Machine-learning estimates, not calculations

- ScSi(010)/SrMg2N2(0001) interface: ML-r2SCAN+rVV10 (remark: this method failed a lab check: work of separation) separation work 1.26 J/m²
- FeNi(001)/YCu5(0001) interface: ML-r2SCAN+rVV10 separation work 3.28 J/m²
- MgGeP2(110)/Na2S(111) interface: ML-r2SCAN+rVV10 separation work 0.38 J/m²
- SrSi6N8(110)/RbHoSe2(10-14) interface: ML-r2SCAN+rVV10 separation work 0.91 J/m²